crystal & space group & case & functional & result \\
\hline
PtMg₂Ge₅ & Cmcm, No. 63 & - & ML-DFT-r2SCAN & smallest eigenvalue of the unscreened plasma frequency tensor 3.14 eV \\
Sc2GeO5 & Pmc21 & at 300 K & ML-DFT-r2SCAN & percentage of κ_lat carried by phonon coherences 6.6 \\
ScGeB4 & Immm & - & ML-DFT-r2SCAN & second-order elastic constant C33 363 GPa \\
Cd₄Mn₂Sc₃Te₃ & Fmmm, No. 69 & - & ML-DFT-r2SCAN & imaginary part of the interband dielectric function at 1.5 eV 18.5 \\
Sr2HfZrAs4 & P2/m & - & ML-DFT-r2SCAN & highest plasma frequency ω_p in any direction 1.86 eV \\
Al₄Pd₃SmLa₂ & P4̄m2, No. 115 & - & ML-DFT-r2SCAN & imaginary part of the interband dielectric function at 3 eV 7.50 \\
TiZn₃Ga₁₂Si₃Ru₂ & Pmn2₁, No. 31 & - & ML-r2SCAN+rVV10 & density ρ 6.59 g/cm^3 \\
AuSeBr₃O₅ & R3̄m, No. 166 & - & ML-DFT-r2SCAN & first-moment Debye temperature 545 K \\
La2Zr2NiSn5Ir2 & Pmm2 & - & ML-DFT-r2SCAN & smallest eigenvalue of the unscreened plasma frequency tensor 1.68 eV \\
Si₂H₂ZnClN₃ & C2/c, No. 15 & - & ML-r2SCAN+rVV10 & density ρ 2.83 g/cm^3 \\
ZrCu₂S₃ & C2/m, No. 12 & - & ML-r2SCAN+SOC & bandgap (r2SCAN, SOC included) 0.74 eV \\
Zn₂GeS₄ & Pnma, No. 62 & - & ML-DFT-r2SCAN & m*_DOS,h 1.60 m0 \\
W₂Mo₈Fe₃Nb₁₆ & Cmmm, No. 65 & - & ML-DFT-r2SCAN & lowest plasmon energy 11.6 eV \\
Bi2Te3 & P21/m & - & ML-r2SCAN+rVV10 & valence-band separation E_v1 − E_v2 0.084 eV \\
In₃RuY & Pm3̄m, No. 221 & - & ML-r2SCAN+rVV10 & total DOS at the Fermi energy 0.344 per eV per atom \\
Sc₅Si₃N & P6₃/mcm, No. 193 & - & ML-DFT-r2SCAN & compressional wave velocity 7.90 km/s \\
LiFeZr4O10 & Pnc2 & - & ML-r2SCAN+U and HSE06 & largest longitudinal piezoelectric stress constant 0.79 C/m² \\
TaMn2Mo2N2 & Pmm2 & - & ML-DFT-r2SCAN & universal anisotropic index 0.200 \\
AlCuTiCa & R3m, No. 160 & - & ML-DFT-r2SCAN & highest plasma frequency ω_p in any direction 3.04 eV \\
Zr₃Pt₄Sr₂Sb & P4̄m2, No. 115 & - & ML-DFT-r2SCAN & DOS(E_F) (with SOC) 0.499 per eV per atom \\
NiHgCu₂Te₄ & I4̄2m, No. 121 & neutral missing Cu atom (VCu), Cu-rich & ML-DFT-r2SCAN & unrelaxed defect formation energy 0.75 eV \\
SnSrS₂ & R3̄m, No. 166 & - & ML-r2SCAN+rVV10 & band-gap shift per unit pressure -26 meV/GPa \\
ordered Mg₀.₅Cd₀.₅Se & Cm, No. 8 & - & ML-r2SCAN+rVV10 and r2SCAN & maximum longitudinal piezoelectric strain coefficient 6.2 pC/N \\
Ca2ZnO2Cl & R-3m & - & ML-r2SCAN shifted to the HSE06 gap & zero-frequency electronic refractive index 1.93 \\
AgNa₅P₂ & P6₃/mmc, No. 194 & - & ML-r2SCAN+SOC & CB spin-splitting coefficient α 0.0000 eV Å \\
K2GeTeO6 & R3 & - & ML-DFT-r2SCAN & effective mass of conduction electrons within the a–b plane 0.44 m0 \\
Zr6Zn5V & Immm & - & ML-DFT-r2SCAN & wavelength of the dip in reflectivity 480 nm \\
Ni₃Sc₂Ge₅ & Ibam, No. 72 & - & ML-DFT-r2SCAN & E 109 GPa \\
Ni₂SrP₂ & I4/mmm, No. 139 & - & ML-DFT-r2SCAN & imaginary part of the interband dielectric function at 0.5 eV 38.0 \\
AlZn₂Pt₆ & P4₂/mnm, No. 136 & - & ML-DFT-r2SCAN & magnetization M 0.000 μ_B/atom \\
Ag₃Cu₂₄HoCa₄Ba₃Ge & P4mm, No. 99 & - & ML-DFT-r2SCAN & imaginary part of the interband dielectric function at 1.5 eV 18.3 \\
WCoTi₆ & Cmmm, No. 65 & - & ML-DFT-r2SCAN & Fermi-level density of states 1.10 per eV per atom \\